Output of a DFT surrogate for possibly hypothetical materials:

At the ML-r²SCAN with HSE06 band edges level, Zr substituting for Tb (Zr_Tb) in terbium phosphate [I41/amd] (remark: further charges may be stable; 4f levels left out) shows a (+1/0) defect level above the top of the valence band of 5.11 eV.
At the ML-r²SCAN with HSE06 band edges level, Eu substituting for Cd (Eu_Cd) in Zr3CdCo2O9 [P-1] (remark: further charges may be stable) shows a (+1/0) defect level above the top of the valence band of 2.20 eV.